Machine-learning estimates, not calculations

When La on the Hf site paired with a missing Hf atom in monoclinic HfO2 is calculated with ML-estimated HSE06, the binding energy (positive if they attract) (La_Hf(-1) + v_Hf(-4) → La_Hf–v_Hf(-5)) is -0.21 eV.